Surrogate-model predictions

1. tetragonal CoPt (100)/413 MAX phase AlTi₄N₃ (0001): ML-r²SCAN+rVV10 work of separation 5.74 J/m²
2. face-centered cubic Pt (100)/orthorhombic IrGe (101): ML-r²SCAN+rVV10 work of separation 3.84 J/m²
3. Rh(001) on ZrO2(101) (tetragonal zirconia structure): ML-r²SCAN+rVV10 (remark: this method failed a lab check: a work of adhesion's change between two substrates) work of separation 1.63 J/m²
4. I4/mcm TiSb2(101) on Pm-3m Pd3Sn(110): ML-r²SCAN+rVV10 work of separation 2.68 J/m²
5. orthorhombic Sr₂Ta₂O₇ (010)/cubic Co₃O₄ (100): ML-r²SCAN+rVV10 work of separation 1.41 J/m²
6. tetragonal YB₄ (001)/tetragonal Ca₂ZnN₂ (001): ML-r²SCAN+rVV10 (remark: this method failed a lab check: work of separation) work of separation 3.49 J/m²
7. orthorhombic NiSi (011)/hexagonal Ta₃AlC₂ (0001): ML-r²SCAN+rVV10 work of separation 4.76 J/m²
8. Al (001)/LiTaO₃ (101̄0) stack: ML-r²SCAN+rVV10 (remark: this method failed a lab check: a work of adhesion's change between two substrates) work of separation 1.09 J/m²